Machine-learning estimates, not calculations

According to ML-predicted r2SCAN+rVV10, the P63/mmc Nb2AlC (0001)/I4/mmm NbPd3 (112) interface has a work of separation of 4.6 J/m².
According to ML-predicted r2SCAN+rVV10, the I41/amd tin (101)/Fd-3m magnesium orthogermanate (111) interface (remark: this method failed a lab check: work of separation) has a work of separation of 1.6 J/m².
At the ML-predicted r2SCAN+rVV10 level, the F-43m indium arsenide (100)/Fm-3m lithium fluoride (100) interface shows a work of separation of 0.3 J/m².
According to ML-predicted r2SCAN+rVV10, the P63/mcm Hf5Si3 (10-11)/Im-3m tungsten (110) interface has a work of separation of 4.3 J/m².
According to ML-predicted r2SCAN+rVV10, the interface between palladium (111) and magnesium silicon nitride (100) (β-NaFeO2 structure) (remark: this method failed its lab check) has a work of separation of 2.3 J/m².
At the ML-predicted r2SCAN+rVV10 level, Pm-3n Mo3Si(111) on Fm-3m Pt(111) shows a work of separation of 4.9 J/m².
At the ML-predicted r2SCAN+rVV10 level, the interface between CuZn (110) and lithium fluoride (001) (rock salt structure) (remark: this method failed a lab check: a work of adhesion's change between two substrates) shows a work of separation of 0.3 J/m².
According to ML-predicted r2SCAN+rVV10, Pm-3m Ti3InN(100) on I-43m Li3NbO4(100) (remark: this method failed a lab check: work of separation) has a work of separation of 2.7 J/m².
According to ML-predicted r2SCAN+rVV10, Be(0001) on Y-ended YB2(11−21) (aluminium diboride structure) (remark: this method has passed no lab check, and failed one on pairs that react) has a work of separation of 1.7 J/m².
According to ML-predicted r2SCAN+rVV10, the I4/mmm Ca4As2O (101)/Fm-3m lithium antimonide (111) interface has a work of separation of 1 J/m².
At the ML-predicted r2SCAN+rVV10 level, P21/m V2O5(001) on I41/amd ScVO4(100) shows a work of separation of 0.5 J/m².
At the ML-predicted r2SCAN+rVV10 level, the interface between vanadium (110) and Mo-terminated dimolybdenum boride (001) (CuAl2 structure) (remark: this method has passed no lab check, and failed one on pairs that react) shows a work of separation of 5.6 J/m².
At the ML-predicted r2SCAN+rVV10 level, the Cmcm yttrium monosilicide (010)/Fm-3m lead sulfide (110) interface (remark: this method failed a lab check: work of separation) shows a work of separation of 1.5 J/m².
According to ML-predicted r2SCAN+rVV10, the P63/mmc dysprosium (0001)/P63/mcm Hf5Si3 (10-10) interface has a work of separation of 3 J/m².
At the ML-predicted r2SCAN+rVV10 level, the Pm-3m LiTl (110)/Pnma dinickel silicide (101) interface shows a work of separation of 2.1 J/m².
At the ML-predicted r2SCAN+rVV10 level, the P-3m1 titanium ditelluride (0001)/P63/mmc dihafnium sulfide (10-12) interface shows a work of separation of 1.9 J/m².
According to ML-predicted r2SCAN+rVV10, C2 Ni5Ge3(100) on Pm-3m NbRh3(110) has a work of separation of 4.1 J/m².
At the ML-predicted r2SCAN+rVV10 level, the P63mc molybdenum mononitride (11-20)/R-3m yttrium oxyfluoride (0001) interface (remark: this method failed a lab check: work of separation) shows a work of separation of 0.7 J/m².
According to ML-predicted r2SCAN+rVV10, the P42/mnm magnesium tantalate (101)/P-4m2 HgCdTe2 (100) [zincblende (110)] interface has a work of separation of 0.4 J/m².
According to ML-predicted r2SCAN+rVV10, the R-3m RbTbSe2 (11-20)/P-3m1 hafnium disulfide (0001) interface has a work of separation of 0.4 J/m².
According to ML-predicted r2SCAN+rVV10, the Pnma beryllium aluminate (100)/P42/mnm titanium dioxide (101) interface has a work of separation of 2.1 J/m².
According to ML-predicted r2SCAN+rVV10, the Fm-3m lanthanum dihydride (111)/Pm-3m barium stannate (100) interface (remark: this method failed a lab check: work of separation) has a work of separation of 2.7 J/m².
According to ML-predicted r2SCAN+rVV10, the P63/mmc technetium (0001)/F-43m cadmium sulfide (110) interface (remark: this method failed a lab check: work of separation) has a work of separation of 2 J/m².
According to ML-predicted r2SCAN+rVV10, the P-3m1 dititanium oxide (10-10)/P63/mmc carbon (0001) interface has a work of separation of 1.5 J/m².